Estimates, from a fitted model

Columns: ML-estimated volume per atom [Å³ per atom]; ML-estimated highest phonon frequency [cm⁻¹]
Rb2H2GeO4: 15.54 2108
Sr3Pr2(AsS4)4 [Pbcn]: 24.6 439
CeBSe3: 23.5 714
Y2Co [Pnma]: 24.3 186
RbSmW2O8: 13.98 923
triclinic Ba12H8INF2 [#2]: 29.0 673
Sr2Li2Si2O7: 12.52 991
ZrGe0.9Sn0.1Te: 22.1 249